These notes report only estimates from a machine-learned model of what the named methods would give, not calculations or measurements. Some random noise has been added.

Density functional theory with ML-estimated r2SCAN+rVV10 puts the work of adhesion (energy per area to part the interface into relaxed surfaces, leaving the impurity where the energy is lower) for Ni(111)/Hf-ended SrHfO3(101) (orthorhombic perovskite structure) with 8.3 atoms/nm² of F between film and substrate (remark: this method failed a lab check: a work of adhesion's change between two substrates) at 1.3 J/m².
Going by ML-estimated r2SCAN+rVV10, the film-substrate work of separation (including relaxation, with the impurity remaining on the surface where it is more stable) for Sn(100) on 4H-type SiC(11-20) with S at 0.92 monolayer coverage trapped beneath the film (remark: this method failed its lab check) should be 0.6 J/m².
The ML-estimated r2SCAN relaxed interfacial work of separation for the Ag(111)-on-tetragonal zirconia-type ZrO2(001) interface carrying 5.4e14 O atoms per square centimetre (remark: not checked against measurements) is 1.2 J/m2.
Modelling an interstitial Fe atom and the V_O defect in adjacent positions in the Sc2O3 (Ia-3) lattice with ML-estimated HSE06, one finds that the binding energy (neutral pair relative to its separate neutral parts, positive if bound) is about 1.0 eV.
The ML-estimated r2SCAN number for the relaxed adhesion energy (work per area to split the interface, minimized over which surface keeps the impurity) of the interface between Co(0001) and AlN(10-10) (wurtzite structure) containing 4.9 atoms/nm² of S (remark: not checked against measurements) is 0.7 J/m2.
For an interstitial S atom at the boundary between SiGe(001) and a film of TiSi (remark: an idealized interface), we find the ML-estimated r2SCAN segregation energy (best interface site versus semiconductor bulk, negative values favour pile-up) to be about -2.0 eV.
When the nearest-neighbour pair of Co at an interstitial site and interstitial Mo in zinc-blende ZnTe is treated with ML-estimated HSE06, the binding energy (separated minus paired, all defects neutral) is 1.8 eV.
Note on a defect pair in SiGe, ordered as zinc blende (the real alloy is random) with the Li_Ge substitutional defect next to one Hf atom in place of a host Si atom (remark: all defects neutral): pairwise binding energy with ML-estimated HSE06 is about 2.9 eV.
Within the ML-estimated HSE06 approximation, the binding energy (energy released when two neutral defects form a neutral pair) for La at a site normally held by Sr paired with Sn substituting for Sr at nearest-neighbour distance in SrTiO3 (I4/mcm) takes the value 0.4 eV.
Using ML-estimated r2SCAN, we find that the separation energy per unit area (after relaxation, impurity kept on the side that minimizes the energy) for AgMg(110)/MoB2(10-14) (rhombohedral MoB2 structure) with S at a coverage of 1 ML between film and substrate (remark: not checked against measurements) is 1.23 J/m².
For the Ir(001)/Li2CO3(001) (zabuyelite structure) interface with 6.8e14 C atoms per square centimetre (remark: this method failed a lab check: a work of adhesion's change between two substrates), we find the ML-estimated r2SCAN+rVV10 film-substrate work of separation (including relaxation, with the impurity remaining on the surface where it is more stable) to be 0.7 J/m².
System: a single Zr interstitial and Cu substituting for Sc on neighbouring sites in Sc2O3 (Ia-3); functional: ML-estimated HSE06; neutral-state binding energy: 8.7 eV.
In ML-estimated r2SCAN, the segregation energy per atom (most stable interface position minus a position inside the semiconductor) associated with an interstitial Hf atom at the junction of Rh and SiGe(001) (remark: an idealized interface) is about -4.3 eV.
